Estimated by a model fitted to DFT

At the ML-estimated r²SCAN+rVV10 level, CuAu3(111) on a SnO2(101) substrate (remark: this method failed a lab check: work of separation) shows a W_sep of 1.49 J m-2. At the ML-estimated r²SCAN+rVV10 level, Fe(110) on TaB(101) (CrB structure) (remark: this method has passed no lab check, and failed one on pairs that react) shows a W_sep of 4.23 J m-2. According to ML-estimated r²SCAN+rVV10, Pt(100) on a Rb2TeCl6(100) substrate (remark: this method failed a lab check: work of separation) has a W_sep of 0.49 J m-2. According to ML-estimated r²SCAN+rVV10, PtAl(110) on a FePt(001) substrate has a W_sep of 3.67 J m-2. According to ML-estimated r²SCAN+rVV10, LaCuO3(11-20) on an IrSi(101) substrate has a W_sep of 3.45 J m-2. At the ML-estimated r²SCAN+rVV10 level, P6/mmm SrAg5(0001) on Pm-3m ScRh3(111) shows a W_sep of 2.77 J m-2. At the ML-estimated r²SCAN+rVV10 level, HfH2(101) on a Pd3Te2(010) substrate shows a W_sep of 2.01 J m-2. According to ML-estimated r²SCAN+rVV10, t-ZrO2(101) on a Li2Se(111) substrate has a W_sep of 0.65 J m-2.